* La3C3Al (No. 187): ML-DFT-r2SCAN αe 1.1
* sodalite-type Li4Be3As3O12Cl: ML-DFT-r2SCAN αe 2.0
* BeZnS2 (No. 115): ML-DFT-r2SCAN αe 0.7
* Mg4Rb6GeF16 (No. 2): ML-r2SCAN+rVV10 and r2SCAN αe 9
* NaSnO5As (No. 15): ML-DFT-r2SCAN αe 2.1
* Ag2SrGeSeS3 (No. 1): ML-DFT-r2SCAN αe 1.2
* CaBa7C8O24 (No. 62): ML-DFT-r2SCAN αe 7
* Rh4Ir2MnNa2S12 (No. 2): ML-r2SCAN+rVV10 and r2SCAN αe 0.7
* AmWN3 (R3c): ML-DFT-r2SCAN αe 1.0
* GaBiCl6 (No. 156): ML-r2SCAN+rVV10 and r2SCAN αe 4
* MgK2SiS4 (No. 70): ML-r2SCAN+rVV10 and r2SCAN αe 3.0
* Th3Al4Si3N12 (P-4): ML-DFT-r2SCAN αe 2.6
* YPr2Na3O6 (No. 15): ML-r2SCAN+rVV10 and r2SCAN αe 2.7
* Sr3AlTe4Cl (C2/c): ML-r2SCAN+rVV10 and r2SCAN αe 2.1
* CeBaN2 (No. 194): ML-DFT-r2SCAN αe 1.2
* Rh2MgO4 (No. 227): ML-DFT-r2SCAN αe 0.7